# A fitted model's guesses for possibly hypothetical materials

At the ML-r2SCAN level, the barium strontium zirconium nitride Ba2SrZr6N10 (Pnna) shows a lattice contribution to the thermal conductivity at room temperature (directional average, single isotope per element, r2SCAN + BTE) of 3.3 W/mK.
According to ML-r2SCAN+rVV10, La3Bi21IrRh3Se42 (P-1) (temperature: 300) has a lattice contribution to the thermal conductivity at room temperature (directional average, single isotope per element, r2SCAN + BTE) of 0.65 W/mK.
According to ML-r2SCAN+U, the cobalt gallium aluminum oxide CoGaAlO4 (P4_122) (temperature: 300 K) has a κ_L (isotopically pure) of 23.7 W/mK.
At the ML-r2SCAN+rVV10 level, Sr2TeS (P63/mmc) (at 300 K) shows a κ_L (isotopically pure) of 4.1 W/mK.
According to ML-r2SCAN, Zn3(BO3)2 (P-3) (temperature: 300 K) has a κ_L (isotopically pure) of 3.7 W/mK.
At the ML-r2SCAN level, Zr4Ga2Re4Si7Sb2Ru4 (I-42d) (at 300 K) shows a κ_L (isotopically pure) of 5.3 W/mK.
At the ML-r2SCAN level, LiGeP (P3m1) (temperature: 300) shows a lattice contribution to the thermal conductivity at room temperature (directional average, single isotope per element, r2SCAN + BTE) of 7.2 W/mK.
According to ML-r2SCAN+U, the magnesium chromium lanthanum oxide MgCrLaO4 (Pnma) (temperature: 300 K) has a κ_L (isotopically pure) of 5.4 W/mK.
At the ML-r2SCAN level, ordered MgI0.8Cl1.2O8 (Pnna) (temperature: 300 K) shows a κ_L (isotopically pure) of 1.24 W/mK.
At the ML-r2SCAN+U level, CoTiSbO6 (P42nm) (at 300 K) shows a κ_L (isotopically pure) of 14.3 W/mK.
At the ML-r2SCAN+rVV10 level, B2AsPS6 (R3) (at 300 K) shows a κ_L (isotopically pure) of 2.81 W/mK.
According to ML-r2SCAN, the cesium holmium molybdenum oxide Cs2Ho2Mo5O19 (P2_1/c) has a lattice contribution to the thermal conductivity at room temperature (directional average, single isotope per element, r2SCAN + BTE) of 0.69 W/mK.
At the ML-r2SCAN+U level, the zinc manganese oxide Zn2Mn3O8 (P6_3mc) (temperature: 300 K) shows a κ_L (isotopically pure) of 13.7 W/mK.
At the ML-r2SCAN level, the lithium manganese uranium selenide Li2MnUSe4 (Pm) (temperature: 300 K) shows a κ_L (isotopically pure) of 1.54 W/mK.
At the ML-r2SCAN+rVV10 level, the calcium silver bismuth sulfide Ca2AgBiS4 (Fmm2) shows a lattice contribution to the thermal conductivity at room temperature (directional average, single isotope per element, r2SCAN + BTE) of 1.41 W/mK.
According to ML-r2SCAN, Mg4B6O12S (I-43m) has a lattice contribution to the thermal conductivity at room temperature (directional average, single isotope per element, r2SCAN + BTE) of 20.7 W/mK.
At the ML-r2SCAN level, PdSn5Ge12O36 (C2) (temperature: 300 K) shows a κ_L (isotopically pure) of 12.6 W/mK.
According to ML-r2SCAN, RbTb7VI12Cl3 (R-3) has a lattice contribution to the thermal conductivity at room temperature (directional average, single isotope per element, r2SCAN + BTE) of 0.44 W/mK.
According to ML-r2SCAN, Cd2OS (Cmc21) (at 300 K) has a κ_L (isotopically pure) of 2.77 W/mK.
At the ML-r2SCAN+U level, the lithium copper rhodium fluoride Li3Cu2RhF18 (I4mm) (temperature: 300 K) shows a κ_L (isotopically pure) of 1.26 W/mK.
According to ML-r2SCAN+rVV10, Tl2YGaTe4 (I-42m) (temperature: 300) has a lattice contribution to the thermal conductivity at room temperature (directional average, single isotope per element, r2SCAN + BTE) of 0.41 W/mK.
According to ML-r2SCAN+U, LaCu2Bi2Mo2O10 (P-1) (temperature: 300 K) has a κ_L (isotopically pure) of 2.01 W/mK.
According to ML-r2SCAN, ordered Hg0.5Mg0.5S (Cm) (temperature: 300 K) has a κ_L (isotopically pure) of 1.49 W/mK.
At the ML-r2SCAN level, Sr5Al2Si2N8 (Pbcn) (temperature: 300 K) shows a κ_L (isotopically pure) of 4.1 W/mK.
At the ML-r2SCAN+rVV10 level, ordered Tl2SiTe2.5Se0.5 (P2_1) (temperature: 300) shows a lattice contribution to the thermal conductivity at room temperature (directional average, single isotope per element, r2SCAN + BTE) of 0.240 W/mK.
According to ML-r2SCAN, HgRe2O8 (C2) has a lattice contribution to the thermal conductivity at room temperature (directional average, single isotope per element, r2SCAN + BTE) of 1.06 W/mK.
At the ML-r2SCAN level, Ba2SiOF6 (Cc) (temperature: 300 K) shows a κ_L (isotopically pure) of 1.35 W/mK.
According to ML-r2SCAN, AgIn(SeO3)2 (Pnma) has a lattice contribution to the thermal conductivity at room temperature (directional average, single isotope per element, r2SCAN + BTE) of 1.12 W/mK.
At the ML-r2SCAN level, the Zr-Ru-Bi compound Zr2Ru3Bi2 (R3m) shows a lattice contribution to the thermal conductivity at room temperature (directional average, single isotope per element, r2SCAN + BTE) of 7.8 W/mK.
According to ML-r2SCAN, Hg4Pb3SeS6 (P-43m) has a lattice contribution to the thermal conductivity at room temperature (directional average, single isotope per element, r2SCAN + BTE) of 0.45 W/mK.
At the ML-r2SCAN+rVV10 level, Nb2Co2SnTe (I-42d) (temperature: 300) shows a lattice contribution to the thermal conductivity at room temperature (directional average, single isotope per element, r2SCAN + BTE) of 19.5 W/mK.
According to ML-r2SCAN+rVV10, Cd2TeSe (R3m) has a lattice contribution to the thermal conductivity at room temperature (directional average, single isotope per element, r2SCAN + BTE) of 3.6 W/mK.